Neural-network predictions for known or invented materials (not calculations):

When the BaTiO3/LaScO3 interface, coherently strained to (001)-oriented SrHfO3 is calculated with an ML model of a dielectric-dependent hybrid + SOC (remark: this method failed a lab check), the band offset VBM(first layer) − VBM(second layer) is 0.4 eV.
When melt-quenched amorphous W85Nb15 is calculated with ML-r²SCAN (remark: a learned potential made the glass; the modulus is about 15% above a fully relaxed glass's), the modulus of elasticity is 210 GPa.
When a neutral O vacancy in C12H12CuN4O4 (Pmm2) (O-rich) is calculated with ML-r²SCAN, the ΔEf is 2.6 eV.
When the (151) surface of KSmHgTe3 (Cmcm) is calculated with ML-r2SCAN+rVV10, the surface formation energy is 0.4 J/m^2.
When Ru and W on each other's sites in WRu3 (P-6m2) (charge: 0) is calculated with ML-r²SCAN, the formation energy of a close antisite pair is -0.5 eV.
We ran ML-r2SCAN with HSE06 band edges on AlAs(001) contacted by HfAl3 (remark: this method failed a lab check) and found that its n-type Schottky barrier height is 0.7 eV.
When Ba2BiNbO6 (C2/m) (temperature: 300) is calculated with ML-r²SCAN, the isotope-pure κph at T = 300 K, averaged over directions (BTE, r2SCAN) is 1.4 W/(m·K).
We ran ML-r2SCAN+rVV10 on Ba3Ga2As4 (C2/c) (remark: without LO-TO splitting) and found that its highest Γ-point phonon frequency is 240 1/cm.
When cobalt replacing lead in O3PbTi (I4/m) is calculated with ML-HSE06 (remark: further charges may be stable), the E(1+/0) - E_VBM is 1.0 eV.
When glassy 49.3Ta2O5–31.3TiO2–19.4HfO2 (mol%) is calculated with ML-r2SCAN with HSE06's shift (remark: a learned potential made the glass; this method failed a lab check), the predicted Tauc gap energy ET is 4.4 eV.
When Zn_i migration in SZn (P63mc) (ion charge: 2, path: the easiest) is calculated with ML-HSE06 on a learned potential's paths, the migration barrier Em is 0.6 eV.
When Al2CaGeN4 (C2/c) (temperature: 300 K) is calculated with ML-r²SCAN, the lattice thermal conductivity κl in the absence of isotopic disorder is 15 W/(m·K).
When AuBiIn2 (P-3m1) is calculated with ML-r2SCAN+rVV10, the bulk modulus K is 60 GPa.
We ran ML-r2SCAN+rVV10 on BeI8Li6 (Fm-3m) and found that its isotope-pure κph at T = 300 K, averaged over directions (BTE, r2SCAN) is 0.7 W/(m·K).
When the Mo2N(101) (anti-anatase type)/Ga(010) interface is calculated with ML-r2SCAN+rVV10 (remark: this method failed a lab check), the separation work is 2.6 J/m^2.
We ran ML-r²SCAN on Cd3Si on top of amorphous SiO2 (remark: a learned potential made the glass; this method failed a lab check) and found that its metal gate effective work function is 3.9 eV.